Learned estimates of DFT results for materials that may not exist (not calculations).

ML-GGA-PBEsol run on intermetallic Gd2Ni17 [R-3m, rhombohedral], (11-23) face finished: E_vac − E_F = 4.4 eV